Compound; Symmetry; Method; Bulk modulus K [GPa]
ReGe2; C2/m; ML-GGA-PBEsol; 173
RuSb16Ge16Te47; P1; ML-r²SCAN+rVV10; 27.2
VGa2AsO8; R3; ML-r²SCAN; 132
Pd6ScMg8; R-3; ML-r²SCAN; 85
Mn3Zn2Ga; P-3m1; ML-r²SCAN; 93
EuCu7O8; I4/mmm; ML-r²SCAN+U; 149
La5SeS4; Immm; ML-r²SCAN+rVV10; 87
Al2Fe2Cu12Mo; P4/mmm; ML-r²SCAN; 159
Sr2CuPdAs2; P-6m2; ML-r²SCAN; 68
BaGe4PbSe3; P4/m; ML-r²SCAN+rVV10; 39.3
Cr6Ag3C4; P-31m; ML-r²SCAN; 142
Ni2CoSe6; Pbca; ML-LDA; 112
LiBaPO4; P31c; ML-r²SCAN; 67
KAsO3·H2O; Pna2_1; ML-r²SCAN; 24.6
GaTi4Te8; F-43m; ML-r²SCAN+rVV10; 45.8
Y4RuIr; P2_1/c; ML-r²SCAN; 71
Zn2Fe3Si; Cmmm; ML-r²SCAN; 144
C6H9F6NdO9; P-1; ML-r²SCAN+rVV10; 22.1
CaTiAs2; R3m; ML-r²SCAN; 71
Nb12Ni3Pd7Ru10; P-6m2; ML-r²SCAN; 236
Rb3LiMg5I12Cl2; P-1; ML-r²SCAN+rVV10; 16.5
Zr24CoSi17Ge7; P2_1/m; ML-r²SCAN; 139
KRe4AgO4F12; P1; ML-r²SCAN; 39.3
NaSn2SbCl8; P2/m; ML-r²SCAN+rVV10; 16.4
GeIn4Se7; P-3m1; ML-r²SCAN+rVV10; 36.9
C3H10CdIO7Sb; Cc; ML-r²SCAN+rVV10; 21.4
La3Sb2Se5S2; P-6m2; ML-r²SCAN+rVV10; 58
Cu2HfGa; Fm-3m; ML-r²SCAN+rVV10; 155
Zr2RhLa8; P4/mmm; ML-r²SCAN; 36.6
Pd5MgRu6; Immm; ML-r²SCAN; 219
Rb2NiCo2S4; Fmmm; ML-r²SCAN; 29.7
Ni4Se3; Pbam; ML-r²SCAN; 95